Machine-learning estimates (not calculations).

Q: What does ML-r²SCAN give for Eu3MgO [Pm-3m]?
A: The electrical resistivity at 300 K is 37.6 μΩ·cm.

Q: What does ML-r²SCAN+rVV10 give for amorphous Te–Zr–O (20.7 at.% Te, 12.7 at.% Zr and 66.7 at.% O) (remark: a learned potential made the glass)?
A: The density is 5.28 g/cc.

Task: estimate the ML-DD-RSH-CAM result for a substitutional Se impurity at the As site in Ge2SiAs3 [C2/m, #12] (remark: further charges may be stable).
Answer: (+/0) CTL above the VBM 1.08 eV

Q: What does ML-HSE06, on the structure from r²SCAN give for KTlRe2O8 [I-4]?
A: The high-frequency dielectric constant (HSE06) is 3.04.

Task: estimate the ML-r²SCAN result for a dilute solid solution of tin in Pt (platinum).
Answer: E_sol relative to the pure solute element -1.45 eV

Q: What does ML-r²SCAN+U give for the (001) surface plane of Al3GaO6 [R-3, #148]?
A: The ionisation energy is 6.84 eV.

Task: estimate the ML-r²SCAN result for GdAg8SbSe3S4 [C2, #5].
Answer: hole mass 0.76 m₀

Q: What does ML-r²SCAN give for a neutral vacant Sr site in SrNb(PO4)2 [C2/m, #12] (Sr-rich)?
A: The E_form is 5.23 eV.

Task: estimate the ML-r²SCAN and HSE06 result for Ga2PbWO8 [Cmmm, #65].
Answer: electronic contribution to the dielectric constant 4.91

Q: What does ML-r²SCAN+rVV10 with HSE06 band edges give for tetragonal HfO2(100) on δ-ZnCl2(010)?
A: The hole barrier from HfO2 into ZnCl2 is -0.13 eV.

Task: estimate the ML-r²SCAN+rVV10 result for zircon-type HfSiO4(101) deposited on tetragonal TmOI(001), fit 2 (remark: this method failed a lab check).
Answer: interface separation energy 0.38 J m⁻²

Task: estimate the ML-r²SCAN result for Rb3RhF6 [P21/c].
Answer: bulk modulus B 33.3 GPa

Task: estimate the ML-r²SCAN+rVV10 with HSE06 band edges result for a substitutional Ca impurity at the Nd site in CsNdTeSe [R3m, #160] (under the most favorable growth conditions for the defect) (remark: further charges may be stable).
Answer: formation energy (EF = Eg/2) 0.12 eV

Q: What does ML-r²SCAN+rVV10 give for amorphous Al–Zr–Y–O–N (20.2 at.% Al, 14.2 at.% Zr, 5.1 at.% Y, 48.3 at.% O and 12.1 at.% N) (remark: a learned potential made the glass)?
A: The density is 4.40 g/cc.

Q: What does ML-r²SCAN give for BaRaSn2O2F8 [Pbcm, #57]?
A: The estimated VBM–CBM gap is 3.91 eV.

Task: estimate the ML-r²SCAN+rVV10 result for amorphous AsPSe (atomic ratio As:P:Se = 3:44:53) (remark: a learned potential made the glass).
Answer: formation energy per atom 0.01 eV per atom